Values estimated by a neural network for possibly hypothetical materials (not calculations)

ML-r2SCAN + spin-orbit coupling predicts that SrMg₈Cd₃S₁₂ in P1 has a spin-splitting coefficient αCB of 0.059 eV Å.
ML-r2SCAN + spin-orbit coupling gives Al₄In₃SbSe₁₆ in C2/c a spin-splitting coefficient αCB of 0.000 eV Å.
ML-r2SCAN + spin-orbit coupling gives Cd₄AlPTe₄ in Cm a spin-splitting coefficient αCB of 0.170 eV Å.
ML-r2SCAN + spin-orbit coupling gives RbLu(SeO4)2 in R-3 a spin-splitting coefficient αCB of 0.000 eV Å.
ML-r2SCAN + spin-orbit coupling predicts that C₁₆H₁₀RuN₄O₂ in P-1 has a spin-splitting coefficient αCB of 0.000 eV Å.
ML-r2SCAN + spin-orbit coupling predicts that NaSnSbTe₃ in P2₁/m has a spin-splitting coefficient αCB of 0.000 eV Å.
ML-r2SCAN + spin-orbit coupling gives HfCdSi₂O₇ in P1 a spin-splitting coefficient αCB of 0.055 eV Å.
ML-r2SCAN + spin-orbit coupling predicts that Na₂PdRh₂Se₆ in Imm2 has a spin-splitting coefficient αCB of 0.122 eV Å.
ML-r2SCAN + spin-orbit coupling predicts that C₁₂H₂₀N₁₂Na₂BaO₁₈ in P-1 has a spin-splitting coefficient αCB of 0.000 eV Å.
ML-r2SCAN + spin-orbit coupling gives RbMgSb in P4/nmm a spin-splitting coefficient αCB of 0.000 eV Å.
ML-r2SCAN + spin-orbit coupling predicts that Au₁₄H₁₆Cl₃CsO₂ in P-1 has a spin-splitting coefficient αCB of 0.000 eV Å.
ML-r2SCAN + spin-orbit coupling predicts that Ba2Hf2Ge3O12 in P212121 has a spin-splitting coefficient αCB of 0.066 eV Å.
ML-r2SCAN + spin-orbit coupling gives LiBe2BO4 in Pnma a spin-splitting coefficient αCB of 0.000 eV Å.
ML-r2SCAN + spin-orbit coupling gives KLiTiSe3 in C2/c a spin-splitting coefficient αCB of 0.000 eV Å.
ML-r2SCAN + spin-orbit coupling predicts that Rb₂SiTe₃O₁₂ in R-3m has a spin-splitting coefficient αCB of 0.000 eV Å.
ML-r2SCAN + spin-orbit coupling gives Ba₂SrAl₂Sb₄ in C2/m a spin-splitting coefficient αCB of 0.000 eV Å.